Ba$_{5}$RhSe$_{4}$ (P$\bar{4}$2m, no. 111) was studied in ML-r2SCAN+rVV10, where its atomization energy per atom equals 4.6 eV per atom.

Within ML-r2SCAN, Au$_{3}$MnCr$_{2}$Se$_{6}$ (C2/m, no. 12) is found to have an atomization energy per atom of 3.5 eV per atom.

BaMgPd2Ga (I-4m2) was studied in ML-r2SCAN, where its atomization energy per atom equals 3.6 eV per atom.

Sc$_{2}$SbO$_{2}$ (I4/mmm, no. 139) was studied in ML-r2SCAN, where its atomization energy per atom equals 6.1 eV per atom.

Within ML-r2SCAN+rVV10, LiScMn2In4Br10 (Cmc21) is found to have an atomization energy per atom of 3.3 eV per atom.

LaYbS$_{3}$ (Cmcm, no. 63) was studied in ML-r2SCAN, where its atomization energy per atom equals 5.3 eV per atom.

ReGa$_{2}$ (Fddd, no. 70) was studied in ML-r2SCAN+rVV10, where its atomization energy per atom equals 4.7 eV per atom.

In2VF6 (P42/mnm) was studied in ML-r2SCAN+rVV10, where its atomization energy per atom equals 4.3 eV per atom.

MnBeZn$_{14}$Si$_{16}$As$_{24}$P$_{8}$ (P1, no. 1) was studied in ML-r2SCAN, where its atomization energy per atom equals 3.4 eV per atom.

SrZr$_{3}$Pt$_{4}$F$_{24}$ (C2/m, no. 12) was studied in ML-r2SCAN+rVV10, where its atomization energy per atom equals 4.9 eV per atom.

Within ML-r2SCAN, Ba$_{6}$ZrGaIrO$_{7}$ (R3m, no. 160) is found to have an atomization energy per atom of 5.5 eV per atom.

Ga$_{2}$OsO$_{5}$ (C2/m, no. 12) was studied in ML-r2SCAN, where its atomization energy per atom equals 5.1 eV per atom.